Crystal & Symmetry & Case & Method & Remark & (0/+) donor level above the valence band [eV] \\
\hline
Ba2LaTaO6 & P2_1/c, No. 14 & Cl-for-O substitution & ML-r2SCAN with HSE06 band edges & further charges may be stable & 4.87 \\
Be2GeSiAs4 & I-4, No. 82 & Si antisite on the Be site & ML-r2SCAN with HSE06 band edges & further charges may be stable & 1.24 \\
ZnS & P63mc & Al on Zn's site & ML-r2SCAN with HSE06 band edges & further charges may be stable & 3.37 \\
AgGa5S8 & P-42m, No. 111 & S antisite on the Ga site & ML-r2SCAN+rVV10 with HSE06 band edges & further charges may be stable & 0.42 \\
ordered Ge0.1875Si0.8125 & P1, No. 1 & Co-for-Ge substitution & ML-r2SCAN with HSE06 band edges & further charges may be stable & 0.19 \\
ordered CaTe0.5Se0.5 & Pmmn, No. 59 & Se interstitial & ML-hybrid DFT (HSE06) & further charges may be stable & 0.05 \\
ordered In1.5Ga0.5O3 & R-3, No. 148 & H interstitial & ML-DD-RSH-CAM & further charges may be stable & 4.09 \\
Cu2CdGeTe3S & Cm, No. 8 & Dy-for-Cd substitution & ML-r2SCAN+rVV10 with HSE06 band edges & further charges may be stable; 4f levels left out & 0.76 \\